# Surrogate-model predictions for possibly hypothetical materials

At the ML-r2SCAN level, Zn$_{3}$Ag$_{2}$Pr (P$\bar{6}$m2, no. 187) shows a G of 31 GPa.
At the ML-PBEsol level, orthorhombic CoGeO<sub>4</sub> (#65) shows a G of 128 GPa.
At the ML-r2SCAN+rVV10 level, cubic SrCuMg(110) (#198) shows a surface energy per unit area of 0.7 J m⁻².
At the ML-r2SCAN with HSE06's shift level, melt-quenched amorphous Ta<sub>0.39</sub>Si<sub>0.39</sub>Ca<sub>0.13</sub>W<sub>0.09</sub>O<sub>2.155</sub> (remark: a learned potential made the glass; this method failed a lab check) shows a predicted Tauc gap of 4.7 eV.
According to ML-r2SCAN, rhombohedral KSrCl<sub>3</sub>(11-26) (#148) has a valence band maximum below the vacuum level of 6.8 eV.
At the ML-HSE06+SOC level, Ge/Al<sub>0.625</sub>Ga<sub>0.375</sub>As<sub>0.375</sub>Sb<sub>0.625</sub> on Ge(110) (remark: this method failed a lab check) shows a VBO (Ge − Al<sub>0.625</sub>Ga<sub>0.375</sub>As<sub>0.375</sub>Sb<sub>0.625</sub>) of 0.1 eV.
At the ML-r2SCAN+rVV10 level, Fm-3m Cu(100) on I-42d SiO2(110) (remark: this method failed a lab check) shows a work of separation per unit area of 1.5 J m⁻².
At the ML model of the study of a defect (r2SCAN+rVV10, against HSE06's band edges) level, the point defect H<sub>i</sub> in rhombohedral BiSb<sub>3</sub>Te<sub>6</sub> (#166) (remark: further charges may be stable) shows an E<sub>form</sub> (mid-gap Fermi level, growth conditions favoring the defect) of 1.7 eV.
At the ML-r2SCAN level, Zr3Ag4Ge2 (P-62m) (remark: without LO-TO splitting) shows a highest-frequency Γ mode without LO–TO splitting of 238 1/cm.
At the ML-r2SCAN level, monoclinic LuTaO<sub>4</sub> (#14) shows a total (electronic + ionic) dielectric constant of 43.
At the ML-r2SCAN+rVV10 level, Al3Zn3AgSb4Te3S (R-3) shows an effective mass (holes) of 0.5 m₀.
At the ML-r2SCAN level, a dilute Rh solute in Ru (P63/mmc) shows a solution energy relative to the elemental solute of 0.0 eV.
At the ML-r2SCAN+rVV10 with HSE06 band edges level, bcc W (110)/ZnF<sub>2</sub> (110) (remark: this method failed a lab check) shows an n-type Schottky barrier of 1.6 eV.
According to ML-r2SCAN with HSE06 band edges, the interface between Nb<sub>3</sub>Ga<sub>2</sub> and AlSb (001) (remark: this method failed a lab check) has an n-type Schottky barrier of 1.0 eV.
At the ML-r2SCAN+rVV10 with HSE06 band edges level, Pr (0001)/AlAs (100) (remark: this method failed a lab check; 4f levels left out) shows an n-type Schottky barrier of 0.7 eV.
At the ML-r2SCAN+rVV10 level, triclinic C<sub>26</sub>H<sub>34</sub>Cl<sub>2</sub>Br<sub>6</sub>O<sub>4</sub> (#2) shows an average electron effective mass of 7 m₀.
According to ML-r2SCAN+rVV10 with HSE06 band edges, the point defect H<sub>i</sub> in monoclinic Ag<sub>2</sub>In<sub>2</sub>TeSe<sub>3</sub> (#5) (remark: further charges may be stable) has a donor level (+/0) above E<sub>v</sub> of 0.9 eV.
According to ML-r2SCAN+rVV10, orthorhombic Rb<sub>2</sub>Cu<sub>2</sub>ZrTe<sub>4</sub> (#21) has an average electron effective mass of 0.6 m₀.
According to ML-r2SCAN, melt-quenched amorphous S<sub>21</sub>Se<sub>50</sub>Si<sub>29</sub> (remark: a learned potential made the glass) has a static k value of 5.4.
According to ML-r2SCAN with HSE06's shift, amorphous As13Se82S5 (remark: a learned potential made the glass; this method failed a lab check) has a predicted Tauc gap of 1.5 eV.
At the ML-HSE06 level, rhombohedral TlTmS<sub>2</sub> (#166) shows an ε<sub>inf</sub> of 6.5.
At the ML-r2SCAN with HSE06 band edges level, the point defect F<sub>O</sub> in tetragonal BaCu<sub>2</sub>O<sub>2</sub> (#141) (remark: further charges may be stable) shows an acceptor level (0/-) above E<sub>v</sub> of 2.0 eV.
According to ML-r2SCAN with HSE06's shift, melt-quenched amorphous Ge<sub>67</sub>Se<sub>13</sub>Te<sub>20</sub> (remark: a learned potential made the glass; this method failed a lab check) has a predicted Tauc gap of 0.4 eV.
At the ML-r2SCAN+rVV10 level, the 1L GaSe/Bi (0001) interface shows a rigid work of separation of 0.2 J m⁻².